Surrogate-model predictions

Ge, +1 state of mobile interstitial Mn, diamond-cubic; estimated HSE06; energy barrier for diffusion (excluding formation): 0.37 eV